Neural-network predictions for known or invented materials (not simulated directly)

[ML-r2SCAN+rVV10 with HSE06 band edges] CuPd(110) deposited on InTaO4(010): electron barrier = 2.20 eV
[ML-DFT (r2SCAN)] cubic Ag3O3Sb in I-43m: hole mass = 1.84 m_e
[ML-r2SCAN+rVV10] a-(SnO2)0.88(In2O3)0.047(ZnO)0.073 (remark: a learned potential made the glass): density = 6.57 g/cm³
[ML-DFT (r2SCAN)] trigonal AsAuLa in P3m1: predicted band gap = 0.00 eV
[ML-DFT (r2SCAN)] Rb3La2YTe6 in P21: electronic permittivity by r2SCAN = 5.62
[ML-PBEsol+U] triclinic O2ScSeY in P-1: electronic permittivity = 5.83
[ML-r2SCAN+rVV10 with HSE06 band edges] SnS2(0001) contacted by NiB(010) (remark: this method failed a lab check): electron barrier = 0.40 eV
[ML-HSE06 + SOC] AlN/In0.0625Al0.8125Ga0.125N interface on a (10−10) Al0.54Ga0.46N substrate (remark: this method failed a lab check): electron barrier from the first layer into the second = -0.58 eV
[ML-DFT (r2SCAN)] TiNiSi-type AlPdY: shear modulus = 33.8 GPa
[ML-r2SCAN with HSE06 band edges] Ca3SiO in Imma, Sn on Si's site, in the growth that favours it most (remark: further charges may be stable): formation energy with Fermi level in mid gap = 0.21 eV
[ML-DFT (r2SCAN)] rhombohedral LaRe2Si2 in R-3: energy of formation = -0.52 eV/atom
[ML-DFT (r2SCAN)] a-(La2O3)0.299(SiO2)0.545(MgO)0.156 (remark: a learned potential made the glass): predicted gap with tail states = 4.47 eV
[ML-DFT (r2SCAN)] trigonal Ni7S16V in P-31m: bulk modulus = 73 GPa
[ML-DFT (r2SCAN)] a-Al79N21 (2.586 g/cm3) (remark: a learned potential made the glass): static dielectric constant = 15.4
[ML-hybrid DFT (HSE06)] Ba2ZrTiS6 in P21/c, (102) surface, from the bulk band edges: ionization energy = 6.08 eV
[ML-hybrid DFT (HSE06)] rhombohedral Ag2Cl6KSc in R3: predicted band gap = 4.30 eV
[ML-DFT (r2SCAN)] monoclinic Ag2La6NO in P21/c, (010) facet: surface energy = 0.88 J/m2
[ML-HSE06 + SOC] GaAs0.3125Sb0.6875/In0.1875Al0.6875Ga0.125As interface on a (110) InP0.75Sb0.25 substrate (remark: this method failed a lab check): electron barrier from the first layer into the second = 0.09 eV
[ML-r2SCAN with HSE06's shift] a-(TiO2)0.75(BaO)0.25 (remark: a learned potential made the glass; this method failed a lab check): predicted Tauc gap = 4.29 eV
[an ML model of a dielectric-dependent hybrid + SOC] YAl0.25Lu0.75O3/SrTiO3 interface on a (001) Ba0.5Pb0.5TiO3 substrate (remark: this method failed a lab check): hole barrier from the first layer into the second = 0.09 eV
[ML-DFT (r2SCAN)] rhombohedral C2TaY in R-3m, (01-18) facet: work function = 3.61 eV
[ML-r2SCAN+rVV10 with HSE06 band edges] CoAl(110) on ZnO(10−10) (wurtzite structure): electron barrier = -0.05 eV
[ML-r2SCAN and r2SCAN+rVV10] SrH4P2O6 in P-1: electronic permittivity = 2.50
[ML-r2SCAN+rVV10] monolayer WSe2 on V(110): unrelaxed work of separation = 1.48 J/m²
[ML-DFT (r2SCAN)] hexagonal AsBa2Mo4Se in P-6m2: plasma frequency = 3.19 eV
[ML-DFT (r2SCAN)] MgZrPt2Sb2 in I-42d, at 300 K: isotopically pure lattice thermal conductivity = 7.4 W/(m K)
[ML-r2SCAN+rVV10] CoAl(110) deposited on TiO2-ended BaTiO3(001) (remark: this method failed a lab check): work of separation = 1.71 J/m²
[ML-r2SCAN+rVV10] a-Si63N37 (at.%, 2.386 g/cm3) (remark: a learned potential made the glass): formation energy = -0.52 eV/atom
[ML-r2SCAN+rVV10] a-(La2O3)0.813(HfO2)0.131(P2O5)0.056 (remark: a learned potential made the glass): Young's modulus = 80 GPa
[an ML model of the study of a defect (r2SCAN+rVV10, against HSE06's band edges)] rhombohedral AsInSeZn in R3m, substitutional Mn impurity at the In site (remark: further charges may be stable): defect's formation energy in mid-gap, under the growth that favours it = 0.59 eV
[ML-DFT (r2SCAN)] crystalline Ag3HfN4 deposited on HfO2 (remark: a learned potential made the glass; this method failed a lab check): effective work function = 4.18 eV
[ML-DFT (r2SCAN)] orthorhombic Br2O37Sn3Sr21Zr7 in Pmn21, at 300 K: isotopically pure lattice thermal conductivity = 1.98 W/(m K)